These calculated values have been blurred a little, so none is exact

{"compound": "hafnium zirconium oxide (HfZrO4)", "space_group": "Pc, No. 7", "system": "tungsten substituting for hafnium paired with a zirconium vacancy defect (W(Hf)–Vac(Zr)), ordered alloy structure", "method": "approximate HSE06", "remark": "the host may rearrange around W_Hf–v_Zr(+1); the host may rearrange around v_Zr(-1); v_Zr can rearrange into a lower defect; a level of W_Hf–v_Zr may be missing", "binding energy of the complex (energy cost of separating the pair) for W(Hf)^2+ + Vac(Zr)^- → (W(Hf)–Vac(Zr))^+ [eV]": 1.11}
{"compound": "bixbyite In2O3", "space_group": "Ia-3, No. 206", "system": "indium vacancy defect paired with hydrogen at an interstitial site (Vac(In)–H(i))", "method": "approximate HSE06", "binding energy of the complex (energy cost of separating the pair) for E_F at the CBM [eV]": 2.75}
{"compound": "4H-SiC", "space_group": "P63mc", "system": "Be on Si's site next to P on C's site", "method": "approximate HSE06", "binding energy of the complex (energy cost of separating the pair) for E_F at the CBM [eV]": 2.12}
{"compound": "molybdenite (MoS2)", "space_group": "P63/mmc, No. 194", "system": "fluorine substituting for sulfur paired with oxygen substituting for sulfur (F(S)–O(S))", "method": "approximate HSE06", "binding energy of the complex (energy cost of separating the pair) for E_F at the CBM [eV]": -0.04}
{"compound": "beta-Si3N4", "system": "carbon substituting for silicon paired with titanium substituting for silicon (C(Si)–Ti(Si))", "method": "approximate HSE06", "binding energy of the complex (energy cost of separating the pair) for C(Si)^0 + Ti(Si)^0 → (C(Si)–Ti(Si))^0 [eV]": 0.39}
{"compound": "gallium nitride (GaN)", "system": "manganese substituting for gallium paired with scandium substituting for gallium (Mn(Ga)–Sc(Ga))", "method": "approximate HSE06", "binding energy of the complex (energy cost of separating the pair) for Mn(Ga)^- + Sc(Ga)^0 → (Mn(Ga)–Sc(Ga))^- [eV]": -0.35}
{"compound": "zinc telluride (ZnTe)", "system": "tellurium vacancy defect paired with hydrogen at an interstitial site (Vac(Te)–H(i))", "method": "approximate HSE06", "remark": "v_Te–H_i can rearrange into a lower defect; v_Te can rearrange into a lower defect", "binding energy of the complex (energy cost of separating the pair) for Vac(Te)^0 + H(i)^+ → (Vac(Te)–H(i))^+ [eV]": 2.01}
{"compound": "monoclinic ZrO2", "space_group": "P21/c, No. 14", "system": "hafnium substituting for zirconium paired with niobium substituting for zirconium (Hf(Zr)–Nb(Zr))", "method": "approximate HSE06", "binding energy of the complex (energy cost of separating the pair) for Hf(Zr)^0 + Nb(Zr)^+ → (Hf(Zr)–Nb(Zr))^+ [eV]": 0.7}
{"compound": "diamond (C)", "system": "aluminum substitutional paired with an aluminum substitutional (Al(C)–Al(C))", "method": "approximate HSE06", "binding energy of the complex (energy cost of separating the pair) for Al(C)^- + Al(C)^0 → (Al(C)–Al(C))^- [eV]": -0.55}
{"compound": "hexagonal GeO2", "system": "oxygen vacancy defect paired with hydrogen at an interstitial site (Vac(O)–H(i))", "method": "approximate HSE06", "binding energy of the complex (energy cost of separating the pair) for neutral defects [eV]": 0.29}
{"compound": "monoclinic HfO2", "system": "lanthanum substituting for hafnium paired with silicon substituting for hafnium (La(Hf)–Si(Hf))", "method": "approximate HSE06", "remark": "some electrons of La_Hf–Si_Hf(-3) may be the host's own; some electrons of Si_Hf(-2) may be the host's own", "binding energy of the complex (energy cost of separating the pair) for La(Hf)^- + Si(Hf)^2- → (La(Hf)–Si(Hf))^3- [eV]": -0.21}
{"compound": "2H-WSe2", "space_group": "P63/mmc", "system": "P on Se's site next to a vacancy of W", "method": "approximate HSE06", "remark": "P_Se–v_W(-3) may not be converged; P_Se–v_W can rearrange into a lower defect", "binding energy of the complex (energy cost of separating the pair) for P(Se)^- + Vac(W)^2- → (P(Se)–Vac(W))^3- [eV]": -0.34}
{"compound": "aluminum arsenide (AlAs)", "system": "beryllium substituting for aluminum paired with carbon substituting for arsenic (Be(Al)–C(As))", "method": "approximate HSE06", "remark": "Be_Al–C_As(0) may not be converged", "binding energy of the complex (energy cost of separating the pair) for E_F at the VBM [eV]": -0.86}
{"compound": "rhombohedral LaAlO3", "space_group": "R-3c, No. 167", "system": "calcium substituting for lanthanum paired with a lanthanum vacancy defect (Ca(La)–Vac(La))", "method": "approximate HSE06", "remark": "the host may rearrange around Ca_La–v_La(+1); a lower state of Ca_La–v_La(+1) may be missing", "binding energy of the complex (energy cost of separating the pair) for Ca(La)^0 + Vac(La)^+ → (Ca(La)–Vac(La))^+ [eV]": 1.55}
{"compound": "hexagonal La2O3", "system": "aluminum substituting for lanthanum paired with a lanthanum vacancy defect (Al(La)–Vac(La))", "method": "approximate HSE06", "remark": "Al_La–v_La can rearrange into a lower defect", "binding energy of the complex (energy cost of separating the pair) for E_F at midgap [eV]": 0.33}
{"compound": "2H-WS2", "space_group": "P63/mmc, No. 194", "system": "carbon substituting for sulfur paired with a tungsten vacancy defect (C(S)–Vac(W))", "method": "approximate HSE06", "binding energy of the complex (energy cost of separating the pair) for C(S)^0 + Vac(W)^0 → (C(S)–Vac(W))^0 [eV]": 1.34}
{"compound": "zinc oxide (ZnO)", "system": "aluminum substituting for zinc paired with an oxygen vacancy defect (Al(Zn)–Vac(O))", "method": "approximate HSE06", "binding energy of the complex (energy cost of separating the pair) for Al(Zn)^+ + Vac(O)^0 → (Al(Zn)–Vac(O))^+ [eV]": -1.13}
{"compound": "β-Ga2O3", "space_group": "C2/m", "system": "Al on Ga's site next to C on O's site", "method": "approximate HSE06", "binding energy of the complex (energy cost of separating the pair) for Al(Ga)^0 + C(O)^0 → (Al(Ga)–C(O))^0 [eV]": -0.49}
{"compound": "Si", "system": "aluminum substitutional paired with a nitrogen substitutional (Al(Si)–N(Si))", "method": "approximate HSE06", "binding energy of the complex (energy cost of separating the pair) for Al(Si)^- + N(Si)^0 → (Al(Si)–N(Si))^- [eV]": 1.26}
{"compound": "bixbyite Sc2O3", "system": "magnesium substituting for scandium paired with nitrogen substituting for oxygen (Mg(Sc)–N(O))", "method": "approximate HSE06", "remark": "Mg_Sc–N_O(+4) can rearrange into a lower defect; the host may rearrange around Mg_Sc–N_O(+4)", "binding energy of the complex (energy cost of separating the pair) for Mg(Sc)^0 + N(O)^4+ → (Mg(Sc)–N(O))^4+ [eV]": 1.59}
{"compound": "calcium fluoride (CaF2)", "space_group": "Fm-3m, No. 225", "system": "calcium–fluorine divacancy (Vac(Ca)–Vac(F))", "method": "approximate HSE06", "binding energy of the complex (energy cost of separating the pair) for Vac(Ca)^2- + Vac(F)^0 → (Vac(Ca)–Vac(F))^2- [eV]": -0.36}
{"compound": "theta-Al2O3", "space_group": "C2/m", "system": "Si on Al's site next to interstitial H", "method": "approximate HSE06", "binding energy of the complex (energy cost of separating the pair) for neutral defects [eV]": 4.14}
{"compound": "gallium antimonide (GaSb)", "system": "hydrogen at an interstitial site paired with hydrogen at an interstitial site (H(i)–H(i))", "method": "approximate HSE06", "binding energy of the complex (energy cost of separating the pair) for E_F at the VBM [eV]": 1.04}
{"compound": "α-quartz SiO2", "space_group": "P3221, No. 154", "system": "carbon substituting for oxygen paired with zirconium substituting for silicon (C(O)–Zr(Si))", "method": "approximate HSE06", "binding energy of the complex (energy cost of separating the pair) for C(O)^0 + Zr(Si)^0 → (C(O)–Zr(Si))^0 [eV]": -0.22}
{"compound": "sinoite (Si2N2O)", "system": "oxygen vacancy defect paired with hydrogen at an interstitial site (Vac(O)–H(i))", "method": "approximate HSE06", "binding energy of the complex (energy cost of separating the pair) for Vac(O)^0 + H(i)^- → (Vac(O)–H(i))^- [eV]": 0.6}
{"compound": "tetragonal SrTiO3", "system": "magnesium substituting for titanium paired with a strontium vacancy defect (Mg(Ti)–Vac(Sr))", "method": "approximate HSE06", "remark": "sensitive to the host's soft mode; the perfect host can distort, which the reference lacks; the host may rearrange around Mg_Ti–v_Sr(0); the host may rearrange around Mg_Ti(0); the host may rearrange around v_Sr(0)", "binding energy of the complex (energy cost of separating the pair) for Mg(Ti)^0 + Vac(Sr)^0 → (Mg(Ti)–Vac(Sr))^0 [eV]": 0.45}
{"compound": "hafnon (HfSiO4)", "system": "silicon antisite on the hafnium site paired with a hafnium vacancy defect (Si(Hf)–Vac(Hf))", "method": "approximate HSE06", "remark": "the host may rearrange around Si_Hf–v_Hf(+1); the host may rearrange around v_Hf(+1)", "binding energy of the complex (energy cost of separating the pair) for Si(Hf)^0 + Vac(Hf)^+ → (Si(Hf)–Vac(Hf))^+ [eV]": 1.47}
{"compound": "aluminum nitride (AlN)", "system": "hafnium substituting for aluminum paired with titanium substituting for aluminum (Hf(Al)–Ti(Al))", "method": "approximate HSE06", "binding energy of the complex (energy cost of separating the pair) for Hf(Al)^0 + Ti(Al)^0 → (Hf(Al)–Ti(Al))^0 [eV]": 1.14}
{"compound": "rutile SnO2", "system": "nitrogen substituting for oxygen paired with zinc substituting for tin (N(O)–Zn(Sn))", "method": "approximate HSE06", "binding energy of the complex (energy cost of separating the pair) for N(O)^0 + Zn(Sn)^2- → (N(O)–Zn(Sn))^2- [eV]": -0.24}
{"compound": "MgO", "space_group": "Fm-3m", "system": "F on O's site next to a vacancy of O", "method": "approximate HSE06", "binding energy of the complex (energy cost of separating the pair) for F(O)^+ + Vac(O)^0 → (F(O)–Vac(O))^+ [eV]": 0.25}